ML-DFT-r2SCAN gives lanthanum tristannide on Ga2AsSb (110) an interface energy of 0.17 J/m². ML-DFT-r2SCAN gives ZrW2 on 6H-SiC (000-1) an interface energy of 0.59 J/m². ML-DFT-r2SCAN predicts that lanthanum dihydride on zinc oxide (000-1) has an interface energy of -4.60 J/m². ML-DFT-r2SCAN gives rhenium diboride on SiGe (100) an interface energy of 2.59 J/m². ML-DFT-r2SCAN predicts that titanium disilicide on gallium nitride (000-1) has an interface energy of 0.97 J/m². ML-DFT-r2SCAN gives PdCu3 on AlN(000-1) an interface energy of 2.02 J/m². ML-DFT-r2SCAN predicts that dizirconium silicide on AlGaN2 (0001) has an interface energy of -0.41 J/m². ML-DFT-r2SCAN predicts that ReSi on AlN(000-1) has an interface energy of 2.26 J/m².